crystal & space group & case & method & remark & (+/0) level relative to the valence band maximum [eV] \\
\hline
LaAs$_2$ & Cc & As-site Se (Se$_{As}$) & ML-r2SCAN with HSE06 band edges & further charges may be stable & 0.89 \\
ScAsO$_4$ & I4$_1$/amd & As-site Si (Si$_{As}$) & ML-HSE06 & further charges may be stable & 0.30 \\
K$_5$CaTaP$_4$ & Cc & P vacancy defect (v$_{P}$) & ML-HSE06 & further charges may be stable & 1.66 \\
BiF$_5$ & I4/m & Bi-site Zr (Zr$_{Bi}$) & ML-r2SCAN+rVV10 with HSE06 band edges & further charges may be stable & 1.35 \\
Cu2CdSnSe2S2 & Fmm2 & N on Cu's site & ML-HSE06 & further charges may be stable & 0.49 \\
antiperovskite Na$_3$OI & - & I vacancy defect (v$_{I}$) & ML-r2SCAN+rVV10 with HSE06 band edges & further charges may be stable & 2.19 \\
kesterite Ag$_2$ZnGeSe$_4$ & - & Ge-site Sb (Sb$_{Ge}$) & ML-r2SCAN with HSE06 band edges & further charges may be stable & 0.91 \\
Zn4P6N12S & I-43m & Si on S's site & ML-r2SCAN with HSE06 band edges & further charges may be stable & 2.15 \\
Ag$_2$CdO$_4$ & I4$_1$/a & O-site Cl (Cl$_{O}$) & ML-r2SCAN with HSE06 band edges & further charges may be stable & 1.90 \\
AgSr$_2$GaS$_4$ & I-42m & Sr-site Tb (Tb$_{Sr}$) & ML-HSE06 & further charges may be stable; 4f levels left out & 2.67 \\
B1 Cl2 K1 O3 Zn2 & R32, rhombohedral & aluminum incorporated on the zinc sublattice & ML-r2SCAN with HSE06 band edges & further charges may be stable & 5.03 \\
Ge$_3$MoO$_9$ & P6$_3$ & O-site Si (Si$_{O}$) & ML-r2SCAN with HSE06 band edges & further charges may be stable & 3.33 \\
Ba$_3$W$_2$O$_9$ & R-3c & W-site Ta (Ta$_{W}$) & ML-HSE06 & further charges may be stable & 0.74 \\
CaZrV$_2$O$_8$ & I-4m2 & Zr-site Nb (Nb$_{Zr}$) & ML-HSE06 & further charges may be stable & 3.12 \\
MgGeAs2 & I-42d & Bi on Ge's site & ML-DD-RSH-CAM & further charges may be stable & 1.19 \\
RhSnF$_6$ & P-1 & F vacancy defect (v$_{F}$) & ML-DD-RSH-CAM & further charges may be stable & 2.96 \\
ordered Zr$_{0.75}$Ti$_{0.25}$Se$_2$ & I-42m & Ti self-interstitial (Ti$_{i}$) & ML-HSE06 & further charges may be stable & 0.83 \\
SrZnO$_2$ & Pnma & Sr-site Nd (Nd$_{Sr}$) & ML-HSE06 & further charges may be stable; 4f levels left out & 3.85 \\
Ca$_3$Y$_2$O$_6$ & I4/mmm & O vacancy defect (v$_{O}$) & ML-HSE06 & further charges may be stable & 3.76 \\
3C-AlN & - & Al-site Nb (Nb$_{Al}$) & ML-r2SCAN with HSE06 band edges & further charges may be stable & 3.66 \\
MgHgZn$_2$S$_4$ & I-42m & Mg-site Cr (Cr$_{Mg}$) & ML-HSE06 & further charges may be stable & 1.13 \\
TiPtGe & F-43m & Ge-site Sb (Sb$_{Ge}$) & ML-HSE06 & further charges may be stable & 1.54 \\
CdZnSe2 & Pna21 & interstitial Cd & ML-HSE06 & further charges may be stable & 1.86 \\
SrS3 & P-421m & As on S's site & ML-HSE06 & further charges may be stable & 0.55 \\